| Compound | Functional | Remark | ε(0) |
|---|---|---|---|
| a-Si-Y-Al-O-N (cation ratio Si:Y:Al = 58:37:5, N/(N+O) = 0.08) | ML-r²SCAN | a learned potential made the glass | 9.6 |